formula, space group, theory, remark, result
YMgAu2Sn, #119, ML-r²SCAN, -, lowest free-carrier plasma energy 4.54 eV
Y2Fe2RhPd2B4, #69, ML-r²SCAN, -, width of the hyperbolic region 0.000 eV
Zn2ScAsO6, #146, ML-r²SCAN, -, max. shear d coefficient 11.6 pC/N
NiPtTe4, #10, ML-r²SCAN+rVV10, -, average phonon frequency ⟨ω⟩ 128 cm⁻¹
Ca2Tl3Ni4F17, #5, ML-r²SCAN+U shifted to the HSE06 gap, -, birefringence at 589 nm 0.052
Mn3V2Si3O12, #2, ML-r²SCAN+U+rVV10 shifted to the HSE06 gap, -, estimated offset of the absorption onset above the band gap 0.099 eV
Ag16PbCd8Si7Se32, P1, ML-r²SCANh, -, estimated Eg (with SOC) 1.20 eV
rhombohedral Ni3C(10-14)/tetragonal BaSrTi2O6(100) [perovskite (110)] contact, -, ML-r²SCAN+rVV10 with HSE06 band edges, this method failed a lab check, p-type Schottky barrier 3.10 eV